Machine-learning estimates, not calculations

Formula & Method & Remark & Work of separation [J/m²] \\
\hline
Ba₂SnO₄(001) (I4/mmm) with a Co₂MnGe(110) (Fm3̄m) overlayer & ML-r²SCAN+rVV10 & this method failed a lab check: work of separation & 1.09 \\
YPt₃(100) (Pm3̄m) with an YCu₅(101̄0) (P6/mmm) overlayer & ML-r²SCAN+rVV10 & - & 4.38 \\
Ba₂ZnN₂(001) (I4/mmm) with a LaCu₂(101̄1) (P6/mmm) overlayer & ML-r²SCAN+rVV10 & this method failed a lab check: work of separation & 1.23 \\
Mg₄Ta₂O₉(0001) (P3̄c1) with a CaCd₂P₂(0001) (P3̄m1) overlayer & ML-r²SCAN+rVV10 & - & 0.8 \\
Pd₄S(001) (P4̄2₁c) with a TiAl(101) (P4/mmm) overlayer & ML-r²SCAN+rVV10 & - & 4.58 \\
Sn(110) (I4₁/amd) with an Al(100) (Fm3̄m) overlayer & ML-r²SCAN+rVV10 & - & 1.42 \\
P213 FeSi(100) on Pmn21 Te2SO7(010) & ML-r²SCAN+rVV10 & - & 0.71 \\
TiSi₂(010) (Fddd) with a Ti₃AlN(100) (Pm3̄m) overlayer & ML-r²SCAN+rVV10 & - & 2.76 \\
P6/mmm YCu5(0001) on Fm-3m NiSi2(111) & ML-r²SCAN+rVV10 & - & 2.99 \\
Bi₂Al₄O₉(100) (Pbam) with an Ir(100) (Fm3̄m) overlayer & ML-r²SCAN+rVV10 & this method failed a lab check: work of separation & 0.74 \\
Ga₂Se₃(010) (Cc) with a Cu₃Ge(001) (Pmmn) overlayer & ML-r²SCAN+rVV10 & this method failed a lab check: work of separation & 0.93 \\
Re(101̄0) (P6₃/mmc) with a TiAl₃(001) (I4/mmm) overlayer & ML-r²SCAN+rVV10 & - & 4.78 \\
MgIn₂S₄(100) (Fd3̄m) with an Al(100) (Fm3̄m) overlayer & ML-r²SCAN+rVV10 & this method failed a lab check: work of separation & 1.05 \\
ZnS(0001)B (P6₃mc) with a BaF₂(111) (Fm3̄m) overlayer & ML-r²SCAN+rVV10 & - & 0.36 \\
P-31c Ti6O(0001) on F-43m HoNiSb(110) & ML-r²SCAN+rVV10 & this method failed a lab check: work of separation & 3 \\
Sr(001) on IrO2(101) (rutile structure) & ML-r²SCAN+rVV10 & this method has passed no lab check, and failed one on pairs that react & 2.9 \\